These calculated values have been blurred a little, so none is exact

monoclinic HfO$_2$ (P2$_1$/c, #14), Sc–F defect pair ($\mathrm{Sc_{Hf}}$–$\mathrm{F_{O}}$) by approximate HSE06 -> (+1/0) donor level below the conduction band 5.79 eV